Approximate values: calculated results with some random noise added.

Based on approximate DFT (r2SCAN), the segregation energy E_seg from the AlAs interior for Te replacing As at the interface between AlAs and the GaAs(001) substrate (1.56×10¹⁴ per cm²) is estimated at about -0.1 eV.
If you need the segregation energy E_seg from the In0.25Ga0.75As interior for the B-on-Ga or B-on-In substitutional defect at the interface of In0.25Ga0.75As on (001) GaAs (1.56×10¹⁴ per cm²), approximate hybrid DFT (HSE06) gives 0.04 eV.
The approximate DFT (r2SCAN) data give the segregation energy E_seg from the InP interior for the C-on-As or C-on-P substitutional defect at the interface of In0.5Al0.5As on (001) InP (0.72×10¹⁴ per cm²) as -0.23 eV.
This section concerns Li as an interstitial at the interface of Si0.75Ge0.25 on Si(110) (1.19×10¹⁴ per cm²) (remark: the alloy is an ordered stand-in), whose segregation energy from bulk Si in approximate hybrid DFT (HSE06) is -0.02 eV.
In the approximate hybrid DFT (HSE06) description of Pb in place of Ge or Si at the interface of Si0.5Ge0.5 on Si(001) (1.69×10¹⁴ per cm²) (remark: the alloy is an ordered stand-in), the segregation energy E_seg from the Si0.5Ge0.5 interior is 0.0 eV.
Density functional theory with approximate DFT (r2SCAN) puts the segregation energy E_seg from the InP interior for the Mn-on-Ga or Mn-on-In substitutional defect at the interface of In0.5Ga0.5As on (001) InP (1.43×10¹⁴ per cm²) at about -0.1 eV.
Using approximate hybrid DFT (HSE06), we find that the segregation energy E_seg from the In0.25Ga0.75N interior for Cd in place of Ga or In at the interface of In0.25Ga0.75N on GaN(0001) (2.85×10¹⁴ per cm²) (remark: a nearly equal site gives another shift) is 0.0 eV.
